These calculated values have been blurred a little, so none is exact

Task: estimate the approximate HSE06 result for a Mg–Mg defect pair (Mg_B–Mg_B) in h-boron nitride [P6_3/mmc] (remark: Mg_B–Mg_B(+2) can rearrange into a lower defect; the host may rearrange around Mg_B–Mg_B(+2); Mg_B–Mg_B can rearrange into a lower defect).
Answer: binding energy (isolated defects minus complex) for Mg_B (q = +1) + Mg_B (q = +1) -> (Mg_B-Mg_B) (q = +2) 1.97 eV

Task: estimate the approximate HSE06 result for a Ca–Mg defect pair (Ca_Al–Mg_Al) in sapphire (aluminum oxide).
Answer: binding energy (isolated defects minus complex) for neutral pair from neutral constituents 1.05 eV

Task: estimate the approximate HSE06 result for Sc on Hf's site next to interstitial Li in monoclinic HfO2 [P21/c].
Answer: binding energy (isolated defects minus complex) for Sc_Hf (q = 0) + Li_i (q = +1) -> (Sc_Hf-Li_i) (q = +1) -0.1 eV

Task: estimate the approximate HSE06 result for C on Si's site next to interstitial Co in diamond cubic Si [Fd-3m].
Answer: binding energy (isolated defects minus complex) for C_Si (q = 0) + Co_i (q = +1) -> (C_Si-Co_i) (q = +1) -0.29 eV

Q: What does approximate HSE06 give for a N–Zn defect pair (N_O–Zn_Sn) in cassiterite (stannic oxide)?
A: The binding energy (isolated defects minus complex) for N_O (q = +2) + Zn_Sn (q = 0) -> (N_O-Zn_Sn) (q = +2) is 4.87 eV.

Q: What does approximate HSE06 give for a N–Y defect pair (N_O–Y_Zr) in monoclinic zirconium dioxide [P2_1/c]?
A: The binding energy (isolated defects minus complex) for N_O (q = +4) + Y_Zr (q = -1) -> (N_O-Y_Zr) (q = +3) is 0.82 eV.

Q: What does approximate HSE06 give for a F–S defect pair (F_O–S_O) in α-quartz silicon dioxide [P3_221] (remark: the host may rearrange around F_O–S_O(+2))?
A: The binding energy (isolated defects minus complex) for F_O (q = +1) + S_O (q = +1) -> (F_O-S_O) (q = +2) is -0.31 eV.

Task: estimate the approximate HSE06 result for a N–vacancy defect pair (N_O–V_O) in hafnium orthosilicate (HfSiO4) [I4_1/amd] (remark: the host may rearrange around N_O–v_O(+6); N_O–v_O(+6) may not be converged).
Answer: binding energy (isolated defects minus complex) for N_O (q = +4) + V_O (q = +2) -> (N_O-V_O) (q = +6) -1.38 eV